Surrogate-model predictions

Calculations on a film of tetragonal NbRu(111) on orthorhombic ZrPtGe(001) with ML-predicted r²SCAN+rVV10 yield a W_sep of 4.2 J m⁻². With ML-predicted r²SCAN+rVV10, we obtain for MgGa2O4(001) with a Pd(111) overlayer (remark: this method failed a lab check: a work of adhesion's change between two substrates) a W_sep of 1.1 J m⁻². With ML-predicted r²SCAN+rVV10, we obtain for P63/mmc Ti2GaN(0001) on R-3c LaCuO3(01-12) a W_sep of 8.5 J m⁻². With ML-predicted r²SCAN+rVV10, we obtain for a film of orthorhombic TaB(111) on tetragonal MgF2(110) (remark: this method failed a lab check: work of separation) a W_sep of 0.9 J m⁻². Calculations on a film of tetragonal Nb4O5(100) on rhombohedral NaHF2(01-12) with ML-predicted r²SCAN+rVV10 (remark: this method failed a lab check: work of separation) yield a W_sep of 1.1 J m⁻². Calculations on a film of hexagonal Ti2GaC(0001) on cubic CeO2(110) with ML-predicted r²SCAN+rVV10 (remark: this method failed a lab check: work of separation) yield a W_sep of 3.7 J m⁻². With ML-predicted r²SCAN+rVV10, we obtain for a film of cubic ScPt3(100) on tetragonal CsN3(100) (remark: this method failed a lab check: work of separation) a W_sep of 0.9 J m⁻². With ML-predicted r²SCAN+rVV10, we obtain for a film of tetragonal PaAs2(001) on cubic KNiF3(100) (remark: this method failed a lab check: work of separation) a W_sep of 0.9 J m⁻².